Estimated by a model fitted to DFT

With ML-estimated r2SCAN+rVV10, we obtain for Ca (100) [Fm-3m]/Nb3Al2C (110) [P4_132] an ideal work of separation (W_sep) of 2.08 J/m². With ML-estimated r2SCAN+rVV10, we obtain for Fm-3m Ir(111) on P6/mmm SrPd5(10-10) an ideal work of separation (W_sep) of 3.51 J/m². Calculations on Ag(111) on OsO2(110) (rutile structure) with ML-estimated r2SCAN+rVV10 (remark: this method has passed no lab check, and failed one on pairs that react) yield a separation work of 1.44 J/m². Calculations on C2/m TaAs2(20-1) on P-3m1 CaMg2As2(10-11) with ML-estimated r2SCAN+rVV10 (remark: this method failed a lab check: work of separation) yield an ideal work of separation (W_sep) of 0.83 J/m². Calculations on Rh (110) [Fm-3m]/SrBi2Ta2O9 (100) [Cmc2_1] with ML-estimated r2SCAN+rVV10 (remark: this method failed a lab check: work of separation) yield an ideal work of separation (W_sep) of 1.92 J/m². With ML-estimated r2SCAN+rVV10, we obtain for Mg (0001)/MoB (112) (α-MoB structure) (remark: this method has passed no lab check, and failed one on pairs that react) a separation work of 2.44 J/m². Calculations on Rh (001)/WO2 (100) (tugarinovite structure) with ML-estimated r2SCAN+rVV10 (remark: this method has passed no lab check, and failed one on pairs that react) yield a separation work of 2.41 J/m². Calculations on Ge2ON2 (110) [Cmc2_1]/WO3 (001) [P4/nmm] with ML-estimated r2SCAN+rVV10 yield an ideal work of separation (W_sep) of 0.8 J/m².